Estimates for ideal, clean interfaces

{"compound": "Al (111) in contact with N-terminated tungsten carbide-structured TaN (0001)", "method": "estimated r2SCAN+rVV10", "remark": "this method has passed no lab check, and failed one on pairs that react", "work of separation [J/m²]": 4.31}
{"compound": "cubic Fe3O4 (110)/rhombohedral LiPb (11-20) stack", "method": "estimated r2SCAN+rVV10", "work of separation [J/m²]": 1.33}
{"compound": "orthorhombic BiGaO3 (001)/cubic CaF2 (110) stack", "method": "estimated r2SCAN+rVV10", "work of separation [J/m²]": 0.67}
{"compound": "Pnma CaZrO3(010) on Cmc21 Sr2Nb2O7(010)", "method": "estimated r2SCAN+rVV10", "work of separation [J/m²]": 0.99}
{"compound": "tetragonal MoSi2 (001)/tetragonal ZnSb2O6 (100) stack", "method": "estimated r2SCAN+rVV10", "remark": "this method failed a lab check: work of separation", "work of separation [J/m²]": 2.91}
{"compound": "Pm-3m ScAl3(110) on P4/mmm CoPt(101)", "method": "estimated r2SCAN+rVV10", "work of separation [J/m²]": 3.54}
{"compound": "Pb (001) in contact with Pt-terminated PtCoO2 (0001)", "method": "estimated r2SCAN+rVV10", "remark": "this method has passed no lab check, and failed one on pairs that react", "work of separation [J/m²]": 3.39}
{"compound": "tetragonal HfH2 (112)/cubic YNi2 (100) stack", "method": "estimated r2SCAN+rVV10", "work of separation [J/m²]": 2.81}
{"compound": "cubic Al (110)/cubic LaRu2 (100) stack", "method": "estimated r2SCAN+rVV10", "work of separation [J/m²]": 3.76}
{"compound": "cubic YPt3 (100)/cubic LaTe (100) stack", "method": "estimated r2SCAN+rVV10", "work of separation [J/m²]": 2.82}
{"compound": "trigonal La2O2S (0001)/orthorhombic Ag2BaSnS4 (010) stack", "method": "estimated r2SCAN+rVV10", "work of separation [J/m²]": 0.42}
{"compound": "tetragonal InBi (001)/trigonal Ge2As2Te5 (0001) stack", "method": "estimated r2SCAN+rVV10", "remark": "this method failed a lab check: work of separation", "work of separation [J/m²]": 0.31}
{"compound": "TaN (10-10) [P-6m2]/cubic Rh (110) stack", "method": "estimated r2SCAN+rVV10", "work of separation [J/m²]": 2.8}
{"compound": "tetragonal NbGa3 (001)/trigonal Ta2C (0001) stack", "method": "estimated r2SCAN+rVV10", "work of separation [J/m²]": 4.77}
{"compound": "P3121 Te(10-10) on Fm-3m SnTe(100)", "method": "estimated r2SCAN+rVV10", "work of separation [J/m²]": 0.36}
{"compound": "cubic HfW2 (110)/cubic Co2MnSi (110) stack", "method": "estimated r2SCAN+rVV10", "work of separation [J/m²]": 4.51}
{"compound": "Ce(001) on TiSi-ended Ti5Si3(10−11) (Mn5Si3 structure)", "method": "estimated r2SCAN+rVV10", "remark": "this method has passed no lab check, and failed one on pairs that react", "work of separation [J/m²]": 2.91}
{"compound": "monoclinic SrBi2O4 (100)/cubic ZnCr2O4 (110) stack", "method": "estimated r2SCAN+rVV10", "work of separation [J/m²]": 0.96}
{"compound": "cubic LiBr (110)/rhombohedral Ga2O3 (01-12) stack", "method": "estimated r2SCAN+rVV10", "work of separation [J/m²]": 0.58}
{"compound": "tetragonal VNi3 (112)/cubic Ni3Si (110) stack", "method": "estimated r2SCAN+rVV10", "work of separation [J/m²]": 4.55}
{"compound": "TiSi2 (111) [Fddd]/cubic Nb (110) stack", "method": "estimated r2SCAN+rVV10", "work of separation [J/m²]": 3.82}
{"compound": "cubic LiZnN (110)/cubic ScF3 (110) stack", "method": "estimated r2SCAN+rVV10", "work of separation [J/m²]": 1.25}
{"compound": "cubic Ge (100)/trigonal Mg3Sb2 (0001) stack", "method": "estimated r2SCAN+rVV10", "work of separation [J/m²]": 1.04}
{"compound": "Pnma TiB(001) on P-421m BaS3(001)", "method": "estimated r2SCAN+rVV10", "remark": "this method failed a lab check: work of separation", "work of separation [J/m²]": 2.96}
{"compound": "hexagonal TaSi2 (0001)/cubic MgAu (110) stack", "method": "estimated r2SCAN+rVV10", "work of separation [J/m²]": 2.36}
{"compound": "orthorhombic Cu3Sn (021)/cubic Fe (110) stack", "method": "estimated r2SCAN+rVV10", "work of separation [J/m²]": 3.07}
{"compound": "rhombohedral Cr2O3 (01-12)/hexagonal GaN (10-10) stack", "method": "estimated r2SCAN+rVV10", "work of separation [J/m²]": 1.56}
{"compound": "orthorhombic CuSe2 (001)/cubic SrO (100) stack", "method": "estimated r2SCAN+rVV10", "remark": "this method failed a lab check: work of separation", "work of separation [J/m²]": 0.52}
{"compound": "tetragonal W5Si3 (101)/hexagonal Nb2GaC (0001) stack", "method": "estimated r2SCAN+rVV10", "work of separation [J/m²]": 4.95}
{"compound": "monoclinic MoO2 (10-1)/cubic MgCu2 (111) stack", "method": "estimated r2SCAN+rVV10", "work of separation [J/m²]": 2.3}
{"compound": "orthorhombic Cu3PSe4 (010)/orthorhombic ZnCl2 (100) stack", "method": "estimated r2SCAN+rVV10", "work of separation [J/m²]": 0.62}
{"compound": "hexagonal Nb3S4 (10-10)/cubic Mg2Sn (110) stack", "method": "estimated r2SCAN+rVV10", "remark": "this method failed a lab check: work of separation", "work of separation [J/m²]": 1.3}